Rough figures, taken from calculations and perturbed at random

{"compound": "monoclinic HfO2", "system": "Al-Y pair (Al_Hf–Y_Hf)", "method": "approximate DFT-HSE06", "remark": "the host may rearrange around Al_Hf–Y_Hf(0)", "transition level above valence band (0/-2) [eV]": 1.47}
{"compound": "monoclinic ZrO2", "system": "Hf-O pair (Hf_Zr–O_i)", "method": "approximate DFT-HSE06", "binding energy (positive if they attract) (Hf_Zr(0) + O_i(0) → Hf_Zr–O_i(0)) [eV]": 0.14}